Estimates, from a fitted model

For each compound: ML-estimated bandgap [eV]; ML-estimated highest optical phonon frequency [meV]; ML-estimated volume per atom [Å³]; ML-estimated compression modulus [GPa]; ML-estimated thermal conductivity [W/(m K)]
Ba5Sb4O15 (P-3m1, #164), 3.81 95.4 14.66 108 2.4
Zn3Cs2Se4, 3.19 30.6 28.8 26.3 0.8
Ta2SnZnO8, 4.29 107 11.47 195 3.0
Ce2Eu9Sn4Sb6S29, 1.41 43.1 24.8 44.1 0.74
CaSc2Se4, 1.84 35.2 23.8 65 2.2
Bi2Zr2S7, 1.29 43.7 23.8 39.9 1.2
Sb2Se2.46S0.54, 1.19 33.3 26.6 29.7 0.9
Cu16Ti3MgSi2Se18, 1.11 50.9 19.82 64 1.2